Estimated by a model fitted to DFT

{"formula": "cubic Mo3Ga(110) on cubic BaO(100)", "xc": "ML-predicted r2SCAN+rVV10", "remark": "this method failed a lab check: work of separation", "W_sep [J/m2]": 1.75}
{"formula": "orthorhombic BaCO3(001) on tetragonal BaO2(110)", "xc": "ML-predicted r2SCAN+rVV10", "W_sep [J/m2]": 0.53}
{"formula": "SiO2(001) [P41212] on rhombohedral CaPdF6(10-11)", "xc": "ML-predicted r2SCAN+rVV10", "W_sep [J/m2]": 1.45}
{"formula": "cubic PtIn2(111) on tetragonal Bi2OS2(001)", "xc": "ML-predicted r2SCAN+rVV10", "remark": "this method failed a lab check: work of separation", "W_sep [J/m2]": 0.53}
{"formula": "orthorhombic MoGe2(001) on tetragonal SnO2(110)", "xc": "ML-predicted r2SCAN+rVV10", "remark": "this method failed a lab check: work of separation", "W_sep [J/m2]": 1.98}
{"formula": "cubic YB6(110) on cubic YbHg(110)", "xc": "ML-predicted r2SCAN+rVV10", "W_sep [J/m2]": 2.39}
{"formula": "cubic HfC(100) on tetragonal Ta4N5(001)", "xc": "ML-predicted r2SCAN+rVV10", "W_sep [J/m2]": 2.57}
{"formula": "Cmcm YSi(111) on I41/amd HfSiO4(101)", "xc": "ML-predicted r2SCAN+rVV10", "remark": "this method failed a lab check: work of separation", "W_sep [J/m2]": 2.05}
{"formula": "orthorhombic NiFe2O4(100) [spinel (110)] on orthorhombic LaYO3(100)", "xc": "ML-predicted r2SCAN+rVV10", "W_sep [J/m2]": 2.77}
{"formula": "Pm-3m LiTl(100) on I4/mmm In(101)", "xc": "ML-predicted r2SCAN+rVV10", "W_sep [J/m2]": 1.17}
{"formula": "rhombohedral PdCoO2(01-12) on monoclinic BiSe2(100)", "xc": "ML-predicted r2SCAN+rVV10", "remark": "this method failed a lab check: work of separation", "W_sep [J/m2]": 1.15}
{"formula": "R-3m Pt2Te3(0001) on Im-3m V(110)", "xc": "ML-predicted r2SCAN+rVV10", "W_sep [J/m2]": 2.2}
{"formula": "hexagonal Ti2GaN(0001) on rhombohedral Ti5Al2C3(0001)", "xc": "ML-predicted r2SCAN+rVV10", "W_sep [J/m2]": 4.88}
{"formula": "cubic Mo3Ge(100) on trigonal Pd3P2S8(0001)", "xc": "ML-predicted r2SCAN+rVV10", "remark": "this method failed a lab check: work of separation", "W_sep [J/m2]": 2.14}
{"formula": "rhombohedral SrSn2As2(0001) on tetragonal Y2BiO2(101)", "xc": "ML-predicted r2SCAN+rVV10", "W_sep [J/m2]": 0.62}
{"formula": "tetragonal Nb3Si2(111) on W(110) [Im-3m]", "xc": "ML-predicted r2SCAN+rVV10", "W_sep [J/m2]": 4.67}
{"formula": "cubic PrCd(100) on cubic NiSi2(110)", "xc": "ML-predicted r2SCAN+rVV10", "W_sep [J/m2]": 2.71}
{"formula": "I4/mmm In(001) on P42/n Nb3Si(100)", "xc": "ML-predicted r2SCAN+rVV10", "W_sep [J/m2]": 2.39}
{"formula": "tetragonal PbTiO3(100) on tetragonal AlInAs2(100) [zincblende (110)]", "xc": "ML-predicted r2SCAN+rVV10", "W_sep [J/m2]": 1}
{"formula": "cubic Rh(100) on monoclinic SrNb2O6(101)", "xc": "ML-predicted r2SCAN+rVV10", "remark": "this method failed a lab check: work of separation", "W_sep [J/m2]": 1.53}
{"formula": "orthorhombic Mo2C(101) on rhombohedral Ba2NF(01-12)", "xc": "ML-predicted r2SCAN+rVV10", "remark": "this method failed a lab check: work of separation", "W_sep [J/m2]": 1.84}
{"formula": "cubic LuMg(100) on cubic ZrO2(111)", "xc": "ML-predicted r2SCAN+rVV10", "remark": "this method failed a lab check: work of separation", "W_sep [J/m2]": 1.87}
{"formula": "hexagonal Zr(0001) on rhombohedral BaSiF6(11-20)", "xc": "ML-predicted r2SCAN+rVV10", "remark": "this method failed a lab check: work of separation", "W_sep [J/m2]": 0.81}
{"formula": "hexagonal BeO(0001)A on tetragonal Sr3Ti2O7(001)", "xc": "ML-predicted r2SCAN+rVV10", "W_sep [J/m2]": 1.2}